Machine-learning estimates for real and hypothetical materials:

Au$_{3}$Ca on SiO$_{2}$ by ML-r2SCAN meta-GGA (remark: a learned potential made the glass; this method failed a lab check) -> effective metal work function 3.40 eV